Values estimated by a neural network:

an ML model of a learned potential predicts that glassy GaSiOx (Ga:Si = 56:44) has a density (d) of 3.17 g/cm³.

an ML model of a learned potential gives glassy Ga–Ge–Te (16 at.% Ga, 36 at.% Ge and 48 at.% Te) a density (d) of 5.23 g/cm³.

an ML model of a learned potential predicts that glassy Si-La-Al-O-N (cation ratio Si:La:Al = 76:12:12, N/(N+O) = 0.35) has a density (d) of 3.21 g/cm³.

an ML model of a learned potential gives glassy Si-Ta-La-O-N (cation ratio Si:Ta:La = 80:14:6, N/(N+O) = 0.39) a density (d) of 3.76 g/cm³.

an ML model of a learned potential predicts that glassy SiSrTiOx (Si:Sr:Ti = 47:42:11) has a density (d) of 3.48 g/cm³.

an ML model of a learned potential predicts that glassy SiLaTaOx (Si:La:Ta = 70:19:11) has a density (d) of 3.56 g/cm³.

an ML model of a learned potential predicts that glassy Ge–As–Se–S (15 at.% Ge, 28 at.% As, 19 at.% Se and 38 at.% S) has a density (d) of 3.34 g/cm³.

an ML model of a learned potential gives glassy Si–Se (36 at.% Si and 64 at.% Se) a density (d) of 3.00 g/cm³.

an ML model of a learned potential predicts that amorphous Si68Mg25Ti7 oxide has a density (d) of 2.41 g/cm³.

an ML model of a learned potential gives glassy SiAlLaTaOx (Si:Al:La:Ta = 45:40:10:5) a density (d) of 3.17 g/cm³.

an ML model of a learned potential predicts that glassy Ga–Ge–S (47 at.% Ga, 9 at.% Ge and 44 at.% S) has a density (d) of 3.81 g/cm³.

an ML model of a learned potential gives amorphous As25Hg15Si6Se32S22 a density (d) of 4.10 g/cm³.

an ML model of a learned potential gives glassy Si–As–S (8 at.% Si, 47 at.% As and 45 at.% S) a density (d) of 3.05 g/cm³.

an ML model of a learned potential predicts that glassy As–Sb (31 at.% As and 69 at.% Sb) has a density (d) of 5.73 g/cm³.

an ML model of a learned potential predicts that glassy Si–As–Te–Se (13 at.% Si, 27 at.% As, 41 at.% Te and 19 at.% Se) has a density (d) of 4.56 g/cm³.

an ML model of a learned potential predicts that amorphous Si69Y26Ta5 oxide has a density (d) of 3.25 g/cm³.

an ML model of a learned potential gives amorphous As51Te9S40 a density (d) of 3.66 g/cm³.

an ML model of a learned potential predicts that amorphous Si31Se69 has a density (d) of 3.05 g/cm³.

an ML model of a learned potential gives glassy Ga–Te–Se (8 at.% Ga, 85 at.% Te and 7 at.% Se) a density (d) of 5.63 g/cm³.

an ML model of a learned potential predicts that glassy Ge-Sc-O-N (cation ratio Ge:Sc = 82:18, N/(N+O) = 0.23) has a density (d) of 3.83 g/cm³.

an ML model of a learned potential gives glassy Ga–Ge–As–S (18 at.% Ga, 50 at.% Ge, 5 at.% As and 27 at.% S) a density (d) of 4.30 g/cm³.

an ML model of a learned potential predicts that glassy SiSrOx (Si:Sr = 57:43) has a density (d) of 3.36 g/cm³.

an ML model of a learned potential gives glassy Ga–Ge–Se–S (17 at.% Ga, 6 at.% Ge, 73 at.% Se and 4 at.% S) a density (d) of 4.22 g/cm³.

an ML model of a learned potential predicts that amorphous As22Se78 has a density (d) of 4.18 g/cm³.

an ML model of a learned potential gives glassy Ga–Ge–Se–S (23 at.% Ga, 16 at.% Ge, 53 at.% Se and 8 at.% S) a density (d) of 4.32 g/cm³.

an ML model of a learned potential gives glassy SiSrOx (Si:Sr = 68:32) a density (d) of 3.03 g/cm³.

an ML model of a learned potential gives amorphous Sb66Y34 oxide a density (d) of 4.72 g/cm³.

an ML model of a learned potential gives glassy SiAlLaOx (Si:Al:La = 57:22:21) a density (d) of 3.27 g/cm³.

an ML model of a learned potential gives amorphous Al51Si36Sc13 oxide a density (d) of 2.72 g/cm³.

an ML model of a learned potential predicts that glassy Si-Ta-O-N (cation ratio Si:Ta = 86:14, N/(N+O) = 0.26) has a density (d) of 3.28 g/cm³.

an ML model of a learned potential predicts that glassy SiTaOx (Si:Ta = 96:4) has a density (d) of 2.39 g/cm³.

an ML model of a learned potential predicts that glassy InTeLaOx (In:Te:La = 51:31:18) has a density (d) of 5.20 g/cm³.